Estimates for ideal, clean interfaces

| Crystal | Functional | Remark | Result |
|---|---|---|---|
| P6/mmm YbSi2(10-11) on Pnma LaGaO3(001) | surrogate r2SCAN+rVV10 | this method failed a lab check: work of separation | work per unit area to separate the interface into two free surfaces 1.7 J/m² |
| Pnma GeSe(001) on Fm-3m KF(100) | surrogate r2SCAN+rVV10 | - | work per unit area to separate the interface into two free surfaces 0.2 J/m² |
| tetragonal Ti5Si4 (001) on cubic MgPd (100) | surrogate r2SCAN+rVV10 | - | work per unit area to separate the interface into two free surfaces 3.8 J/m² |
| cubic RhSi (111) on cubic Ir2P (111) | surrogate r2SCAN+rVV10 | - | work per unit area to separate the interface into two free surfaces 4.4 J/m² |
| tetragonal TiAl (101) on hexagonal Ru (10-10) | surrogate r2SCAN+rVV10 | - | work per unit area to separate the interface into two free surfaces 5.2 J/m² |
| hexagonal TaSi2 (10-11) on orthorhombic BaI2 (001) | surrogate r2SCAN+rVV10 | this method failed a lab check: work of separation | work per unit area to separate the interface into two free surfaces 0.5 J/m² |
| Pt-terminated PtCoO2 (0001) covered by Ce (111) | surrogate r2SCAN+rVV10 | this method has passed no lab check, and failed one on pairs that react | reversible work per unit area to separate the interface into two free surfaces 5.6 J/m² |
| hexagonal TaS2 (0001) on tetragonal Nb3Si2 (100) | surrogate r2SCAN+rVV10 | - | work per unit area to separate the interface into two free surfaces 2.2 J/m² |
| cubic LiBr (100) on cubic Cu3VSe4 (100) | surrogate r2SCAN+rVV10 | - | work per unit area to separate the interface into two free surfaces 0.6 J/m² |
| CuPd(110) on BaO-ended BaSnO3(001) (cubic perovskite structure) | surrogate r2SCAN+rVV10 | this method failed a lab check: a work of adhesion's change between two substrates | reversible work per unit area to separate the interface into two free surfaces 0.9 J/m² |
| Pm-3m BaSnO3(110) on Fm-3m Rb2Te(110) | surrogate r2SCAN+rVV10 | - | work per unit area to separate the interface into two free surfaces 0.9 J/m² |
| Pa-3 MgSe2(100) on P-4m2 InGaSb2(001) [zincblende (100)] | surrogate r2SCAN+rVV10 | - | work per unit area to separate the interface into two free surfaces 0.7 J/m² |
| tetragonal Nb3B2 (110) on hexagonal Pt2Ge (10-10) | surrogate r2SCAN+rVV10 | - | work per unit area to separate the interface into two free surfaces 4.8 J/m² |
| tetragonal Ta3B2 (110) on W (110) [Im-3m] | surrogate r2SCAN+rVV10 | - | work per unit area to separate the interface into two free surfaces 7.2 J/m² |
| cubic LaN (100) on orthorhombic Sr3P4 (010) | surrogate r2SCAN+rVV10 | - | work per unit area to separate the interface into two free surfaces 0.7 J/m² |
| hexagonal Na3P (0001) on cubic CdSe (110) | surrogate r2SCAN+rVV10 | - | work per unit area to separate the interface into two free surfaces 0.7 J/m² |
| trigonal TiTe2 (0001) on cubic ScNi2 (110) | surrogate r2SCAN+rVV10 | - | work per unit area to separate the interface into two free surfaces 2.1 J/m² |
| Pm-3m Ba3SnO(110) on Pnma NaMgF3(001) | surrogate r2SCAN+rVV10 | this method failed a lab check: work of separation | work per unit area to separate the interface into two free surfaces 0.5 J/m² |
| Imm2 Cu2GeTe3(010) on Pm-3m ScAl3(110) | surrogate r2SCAN+rVV10 | - | work per unit area to separate the interface into two free surfaces 1.7 J/m² |
| tetragonal ZrH2 (112) on cubic FeRh (100) | surrogate r2SCAN+rVV10 | - | work per unit area to separate the interface into two free surfaces 3 J/m² |
| tetragonal TiSb2 (101) on hexagonal Ti2InN (0001) | surrogate r2SCAN+rVV10 | - | work per unit area to separate the interface into two free surfaces 3.5 J/m² |
| orthorhombic BaSi2O5 (100) on cubic RbHgF3 (100) | surrogate r2SCAN+rVV10 | - | work per unit area to separate the interface into two free surfaces 1.1 J/m² |
| tetragonal RuO2 (100) on monoclinic HfSe3 (001) | surrogate r2SCAN+rVV10 | this method failed a lab check: work of separation | work per unit area to separate the interface into two free surfaces 0.3 J/m² |
| cubic Sr3SnO (110) on hexagonal Ti (0001) | surrogate r2SCAN+rVV10 | - | work per unit area to separate the interface into two free surfaces 1.3 J/m² |
| R-3m BaSiF6(11-20) on P21/m HfS3(001) | surrogate r2SCAN+rVV10 | - | work per unit area to separate the interface into two free surfaces 0.2 J/m² |
| Pm-3m LaSn3(100) on Pnma MoO3(100) | surrogate r2SCAN+rVV10 | this method failed a lab check: work of separation | work per unit area to separate the interface into two free surfaces 2.1 J/m² |
| tetragonal WSi2 (110) on tetragonal OsAl2 (001) | surrogate r2SCAN+rVV10 | this method failed a lab check: work of separation | work per unit area to separate the interface into two free surfaces 3.2 J/m² |
| hexagonal TaB2 (0001) on hexagonal Ti2AlN (0001) | surrogate r2SCAN+rVV10 | - | work per unit area to separate the interface into two free surfaces 7.5 J/m² |
| Au(111) on SrMoO4(112) (scheelite structure) | surrogate r2SCAN+rVV10 | this method failed a lab check: a work of adhesion's change between two substrates | reversible work per unit area to separate the interface into two free surfaces 0.5 J/m² |
| orthorhombic MoP2 (010) on monoclinic Ti8Se3 (001) | surrogate r2SCAN+rVV10 | - | work per unit area to separate the interface into two free surfaces 2.6 J/m² |
| orthorhombic ScAlN2 (010) [wurtzite (10-10)] on SiO2 (100) [P41212] | surrogate r2SCAN+rVV10 | - | work per unit area to separate the interface into two free surfaces 3.5 J/m² |
| Ce(111) on TaB(111) (CrB structure) | surrogate r2SCAN+rVV10 | this method has passed no lab check, and failed one on pairs that react | reversible work per unit area to separate the interface into two free surfaces 3.6 J/m² |